Predictions of a model fitted to DFT for real and hypothetical materials:

Compound & Space group & Case & Theory & Result \\
\hline
FeInTeO$_6$ & #163 & calculated at 300 K & ML-r2SCAN+U & lattice thermal conductivity in 100 nm grains 6.6 W/(m K) \\
Sc2TiPtC & P4/mmm & - & ML-r2SCAN meta-GGA & resistivity times mean free path 15.6 ×10⁻¹⁶ Ω m² \\
Ga$_3$Sc$_3$Ge$_2$Si & #189 & - & ML-r2SCAN meta-GGA & transverse sound speed 2.93 km/s \\
MgZn3Te4 & Amm2 & - & ML-GW (G0W0@r2SCAN) & predicted least direct gap 2.66 eV \\
Ta$_2$AsTe$_2$ & #166 & - & ML-r2SCAN meta-GGA & magnetic moment 0.000 μB per atom \\
C$_{24}$H$_{26}$Mg$_4$Sc$_2$O$_{16}$ & #2 & - & ML-r2SCAN+rVV10 shifted to the HSE06 gap & direct absorption at 589 nm 0.0 per μm \\
CrAlPdO$_6$ & #102 & calculated at 300 K & ML-r2SCAN meta-GGA & isochoric heat capacity 3.01 MJ/(m³ K) \\
HgSc₃Te & #62 & - & ML-r2SCAN+rVV10 & density 6.68 g/cm³ \\